# Machine-learning estimates for materials that may not exist

C5F9O3 (P212121, orthorhombic) by ML-r2SCAN+rVV10 → cohesion energy 4.76 eV/atom
PaKCs2S4 (P2/m, monoclinic) by ML-r2SCAN+rVV10 → cohesion energy 4.42 eV/atom
ZrAu3Zn (C2/m) by ML-r2SCAN → cohesion energy 3.92 eV/atom
RhIrLaSi2 (R-3m, rhombohedral) by ML-r2SCAN → cohesion energy 6.27 eV/atom
AlRu34O2 (P-3m1, trigonal) by ML-r2SCAN → cohesion energy 6.16 eV/atom
C22H22VN8O6S2 (P-1) by ML-r2SCAN+rVV10 → cohesion energy 4.93 eV/atom
CuPd2Ge (Fmmm, orthorhombic) by ML-r2SCAN → cohesion energy 4.31 eV/atom
Mo4Cu3Mn3O15 (I4/mcm, tetragonal) by ML-r2SCAN → cohesion energy 5.21 eV/atom
Sc4SiTe2Se (P2/m, monoclinic) by ML-r2SCAN → cohesion energy 4.86 eV/atom
CoNi3S4 (P-43m, cubic) by ML-r2SCAN → cohesion energy 4.24 eV/atom
CuCo2Sc3 (P4/mmm, tetragonal) by ML-r2SCAN → cohesion energy 4.53 eV/atom
Er3NbW8 (R3m) by ML-r2SCAN → cohesion energy 6.92 eV/atom
Cu6Ga17Ca14Ba6 (P63/mmc, hexagonal) by ML-r2SCAN → cohesion energy 3.06 eV/atom
SiSe3S (P21, monoclinic) by ML-r2SCAN+rVV10 → cohesion energy 3.54 eV/atom
SnPaCa3O (Pnma, orthorhombic) by ML-r2SCAN → cohesion energy 4.40 eV/atom
Al3La4CsSi7 (P-6m2, hexagonal) by ML-r2SCAN → cohesion energy 4.54 eV/atom
Co3Ag2Au3 (P4/mmm) by ML-r2SCAN → cohesion energy 3.67 eV/atom
Hf3Na2Te6 (C2/m, monoclinic) by ML-r2SCAN → cohesion energy 4.21 eV/atom
Sn5Co2Zn5Sr2Ba2 (I-42d, tetragonal) by ML-r2SCAN → cohesion energy 2.88 eV/atom
Ba2Cu4Ge3Bi (P-4m2, tetragonal) by ML-r2SCAN → cohesion energy 3.65 eV/atom
TiCs2TeO6 (Fm-3m, cubic) by ML-r2SCAN+rVV10 → cohesion energy 4.72 eV/atom
Ga2Hf3O2 (R-3m, rhombohedral) by ML-r2SCAN → cohesion energy 6.06 eV/atom
GaFr2F5 (Pnma, orthorhombic) by ML-r2SCAN → cohesion energy 4.17 eV/atom
CaYSPd (Amm2, orthorhombic) by ML-r2SCAN → cohesion energy 4.83 eV/atom